Estimated by a model fitted to DFT

At the ML-estimated HSE06 level, substitutional Nb on the Mg site as a nearest neighbour of one C atom in place of a host Mg atom in MgO (Fm-3m) shows a binding energy (positive if they attract) (C_Mg(+2) + Nb_Mg(+3) → C_Mg–Nb_Mg(+5)) of -0.96 eV.
According to ML-estimated HSE06, one W atom in place of a host Zr atom and a single Ba atom replacing Zr on neighbouring sites in monoclinic ZrO2 (P21/c) has a fixed-charge binding energy (q = -2) of 0.2 eV.
According to ML-HSE06, F at a C site next to a Be interstitial in diamond has a binding energy of the +2 complex of 1.31 eV.
At the surrogate HSE06 level, interstitial sodium beside boron replacing a silicon atom in beta-Si3N4 shows a binding energy of the 0 complex of 1.05 eV.
At the ML-HSE06 level, the Re_Mo-Si_Mo complex in 2H-MoS2 shows an energy lowering upon pairing, Re_Mo(+1) + Si_Mo(-1) → Re_Mo–Si_Mo(0) of 0.39 eV.
According to ML-predicted HSE06, Ge at a Ga site paired with Ti replacing a Ga atom in alpha-GaN has a binding energy (positive if they attract) (Ge_Ga(+1) + Ti_Ga(0) → Ge_Ga–Ti_Ga(+1)) of 0.04 eV.
At the estimated HSE06 level, the 1NN complex of an extra H atom between lattice sites with the As_Hf substitutional defect in monoclinic HfO2 shows a charge-neutral pair binding energy of 3.28 eV.
At the estimated HSE06 level, a Se_O substitution beside niobium on the hafnium site in hafnon, HfSiO4 shows a E_B (neutral) of 0.55 eV.
According to ML-HSE06, the Cu_i-N_i pair in diamond cubic Si (Fd-3m) has a binding energy of the pair in charge state +1 of 0.76 eV.
According to surrogate HSE06, nickel in place of one gallium atom paired with a Zr_Ga substitution in zinc-blende GaAs (F-43m) has a binding energy (positive if they attract) (between neutral defects) of 1.43 eV.
According to ML-HSE06, P at a site normally held by Hf with a single Hf vacancy as its nearest neighbour in HfZrO4 (Pc) (an ordered alloy) has a binding energy (positive if they attract) (P_Hf(+1) + v_Hf(-4) → P_Hf–v_Hf(-3)) of 1.69 eV.
According to estimated HSE06, Li at an Al site next to interstitial H in α-Al2O3 (R-3c) has a binding energy (positive if they attract) (between neutral defects) of 6.26 eV.
At the ML-estimated HSE06 level, an interstitial Zn atom adjacent to the Zn interstitial in wurtzite ZnO (P63mc) shows a binding energy (positive if they attract) (Fermi level at the conduction band's bottom) of -0.53 eV.
According to surrogate HSE06, Be occupying one Ga site in the first coordination shell of a single C atom replacing Ga in β-Ga2O3 has a binding energy of the 0 complex of 0.62 eV.
At the ML-estimated HSE06 level, the O vacancy next to Sc on the Be sublattice in wurtzite BeO (P63mc) shows a binding energy (positive if they attract) (Sc_Be(-1) + v_O(-1) → Sc_Be–v_O(-2)) of 4.9 eV.
According to estimated HSE06, Ca on Ga's site next to Te on O's site in crystalline InGaZnO4, with Ga and Zn ordered in rows has a fixed-charge binding energy (q = +4) of 2.27 eV.
According to estimated HSE06, substitutional Ba on the Sn site adjacent to a vacancy left by a missing Sn atom in α-SnO has a complex binding energy, Ba_Sn(0) + v_Sn(-2) → Ba_Sn–v_Sn(-2) of 0.55 eV.
According to ML-estimated HSE06, the Sn_Ge-V_Ge complex in zinc-blende SiGe (an ordered alloy) has a binding energy, neutral complex from neutral partners of 0.46 eV.
According to ML-predicted HSE06, Hf on Al's site next to Zr on Al's site in rhombohedral LaAlO3 has a binding energy (positive if they attract) (Fermi level at mid-gap) of -0.04 eV.
At the ML-estimated HSE06 level, a nearest-neighbor pair of substitutional Zn on the Sc sublattice and a Ta atom occupying a Sc site in cubic Sc2O3 (Ia-3) shows a neutral binding energy of 4.21 eV.
At the surrogate HSE06 level, one La atom in place of a host W atom in the first coordination shell of the Se_W substitutional defect in 2H-WSe2 shows a fixed-charge binding energy (q = -2) of 0.62 eV.
According to ML-HSE06, one O atom in place of a host Si atom as a nearest neighbour of the Mo-on-Si substitution in 4H-SiC (P63mc) has a binding energy of the complex formed via Mo_Si(-1) + O_Si(-1) → Mo_Si–O_Si(-2) of 1.14 eV.
At the surrogate HSE06 level, a nearest-neighbor pair of a silicon atom occupying a lanthanum site and sulfur on the oxygen site in hexagonal La2O3 shows a reaction energy gain for S_O(0) + Si_La(+1) → S_O–Si_La(+1) of 1.17 eV.
According to ML-predicted HSE06, Ti on In's site next to interstitial Be in CuAu-I ordered InGaAs2 (P-4m2) (an ordered alloy) has a binding energy for Ti_In(+1) + Be_i(+2) + 2 e⁻ → Ti_In–Be_i(+1) of -0.13 eV.
At the ML-predicted HSE06 level, the Fe_Ga-O_P complex in zinc-blende GaP (F-43m) shows a binding energy (positive if they attract) (Fe_Ga(0) + O_P(+1) → Fe_Ga–O_P(+1)) of 0.4 eV.
At the ML-estimated HSE06 level, the Si_Ge-Sn_Ge complex in rutile GeO2 (P42/mnm) shows a binding energy evaluated at mid-gap of 0.04 eV.
At the ML-predicted HSE06 level, the Hf-on-Al substitution paired with a single Ag atom replacing Al at nearest-neighbour distance in 2H-AlN shows a binding energy (positive if they attract) (Ag_Al(-1) + Hf_Al(+1) → Ag_Al–Hf_Al(0)) of 0.74 eV.
According to ML-predicted HSE06, the nearest-neighbour configuration of Te at a site normally held by Ge and Cl on the Ge sublattice in diamond-cubic Ge has a binding energy (positive if they attract) (between neutral defects) of 1.99 eV.
According to ML-HSE06, C on Zr's site next to interstitial vanadium (V, which isn't a vacancy) in ZrSiO4 (I41/amd) has a pair binding energy (positive = bound) for C_Zr⁰ + vanadiumᵢ²⁺ -> (C_Zr–vanadiumᵢ)²⁺ of 2.33 eV.
At the ML-estimated HSE06 level, an extra Cu atom between lattice sites paired with substitutional B on the Si site at nearest-neighbour distance in α-quartz SiO2 shows a binding energy of the 0 complex of 1.67 eV.
According to surrogate HSE06, Be on Y's site next to interstitial H in C-type Y2O3 has a binding energy for all-neutral constituents of 5.13 eV.
At the ML-HSE06 level, substitutional Y on the In site and an extra O atom between lattice sites side by side in zinc-blende InP shows a charge-neutral pair binding energy of 0.32 eV.